Surrogate-model predictions

[surrogate r2SCAN+rVV10] CuAl(10-1) (C2/m) on an AgCl(100) (Fm-3m) substrate (remark: this method failed a lab check: work of separation): W_sep = 1.5 J/m2
[surrogate r2SCAN+rVV10] Pt5Se4(001) (P21/c) on an YGa2(10-11) (P6/mmm) substrate: W_sep = 1.9 J/m2
[surrogate r2SCAN+rVV10] HfB12(100) (Fm-3m) on a Ge2ON2(110) (Cmc21) substrate (remark: this method failed a lab check: work of separation): W_sep = 3 J/m2
[surrogate r2SCAN+rVV10] WN(0001) (P-6m2) on a Li(111) (Im-3m) substrate: W_sep = 4.9 J/m2
[surrogate r2SCAN+rVV10] PrH2(110) (Fm-3m) on a MoO2(010) (P21/c) substrate: W_sep = 2.2 J/m2
[surrogate r2SCAN+rVV10] LaCuO2(01-12) (R-3m) on a TlSbTe2(0001) (R-3m) substrate: W_sep = 0.3 J/m2
[surrogate r2SCAN+rVV10] PtCoO2(0001) (R-3m) on a Sr(10-11) (P63/mmc) substrate: W_sep = 4.6 J/m2
[surrogate r2SCAN+rVV10] NiB(010) (Cmcm) on a Ti2O3(11-20) (R-3c) substrate: W_sep = 1.9 J/m2
[surrogate r2SCAN+rVV10] PdHg(110) (P4/mmm) on a VTc(111) (Pm-3m) substrate: W_sep = 3 J/m2
[surrogate r2SCAN+rVV10] Pnma IrGe(011) on R-3m NaHF2(11-20) (remark: this method failed a lab check: work of separation): W_sep = 0.6 J/m2
[surrogate r2SCAN+rVV10] Fe4N(110) (Pm-3m) on a LaTaO4(100) (P21/c) substrate (remark: this method failed a lab check: work of separation): W_sep = 1.7 J/m2
[surrogate r2SCAN+rVV10] DyH2(111) (Fm-3m) on a NbB(010) (Cmcm) substrate: W_sep = 2.7 J/m2
[surrogate r2SCAN+rVV10] Pnma Nb2C(100) on R-3m RbLuS2(10-11) (remark: this method failed a lab check: work of separation): W_sep = 1.3 J/m2
[surrogate r2SCAN+rVV10] Pnma SnSe(100) on P21 Te2O5(100): W_sep = 1.1 J/m2
[surrogate r2SCAN+rVV10] Nb(110) (Im-3m) on a C(0001) (P63/mmc) substrate: W_sep = 1.2 J/m2
[surrogate r2SCAN+rVV10] SrTe(100) (Fm-3m) on a RbI(100) (Fm-3m) substrate: W_sep = 0.2 J/m2
[surrogate r2SCAN+rVV10] Fm-3m Mg2Ge(110) on F-43m SiGe(110): W_sep = 1.7 J/m2
[surrogate r2SCAN+rVV10] SbI3(0001) (R-3) on a CaF2(111) (Fm-3m) substrate: W_sep = 0.2 J/m2
[surrogate r2SCAN+rVV10] Pd3S(001) (Cmcm) on a K2HgO2(001) (I4/mmm) substrate (remark: this method failed a lab check: work of separation): W_sep = 0.8 J/m2
[surrogate r2SCAN+rVV10] Fm-3m SrCl2(111) on P63mc ZnS(0001)A: W_sep = 0.5 J/m2
[surrogate r2SCAN+rVV10] CuTe(001) (Pmmn) on a Ti(10-11) (P63/mmc) substrate: W_sep = 2.2 J/m2
[surrogate r2SCAN+rVV10] BaMg2Bi2(0001) (P-3m1) on an InGaAs2(100) (P-4m2) [zincblende (110)] substrate: W_sep = 0.8 J/m2
[surrogate r2SCAN+rVV10] W2C(101) (Pbcn) on a Li2S(111) (Fm-3m) substrate (remark: this method failed a lab check: work of separation): W_sep = 1.4 J/m2
[surrogate r2SCAN+rVV10] Ru7B3(10-10) (P63mc) on a GaO2H(100) (Pnma) substrate (remark: this method failed a lab check: work of separation): W_sep = 1.3 J/m2
[surrogate r2SCAN+rVV10] YB12(111) (Fm-3m) on a LaRu2(111) (Fd-3m) substrate: W_sep = 4.5 J/m2
[surrogate r2SCAN+rVV10] Pnma Sr3SiO(100) on Pm-3m KMgH3(110): W_sep = 0.6 J/m2
[surrogate r2SCAN+rVV10] HfTe3(001) (P21/m) on a MnPd(001) (P4/mmm) substrate: W_sep = 2.1 J/m2
[surrogate r2SCAN+rVV10] Ag(100) (Fm-3m) on a Co2B(110) (I4/mcm) substrate: W_sep = 2.9 J/m2
[surrogate r2SCAN+rVV10] PtSe2(0001) (P-3m1) on a MoP2(111) (Cmc21) substrate: W_sep = 0.6 J/m2
[surrogate r2SCAN+rVV10] ScAl3(111) (Pm-3m) on a Co2MnGe(110) (Fm-3m) substrate: W_sep = 3.5 J/m2
[surrogate r2SCAN+rVV10] Fm-3m NbC(100) on R-3 Mo3Te4(10-11): W_sep = 1 J/m2
[surrogate r2SCAN+rVV10] Cmcm Zr3AlN(001) on P-3m1 MgBr2(0001) (remark: this method failed a lab check: work of separation): W_sep = 0.4 J/m2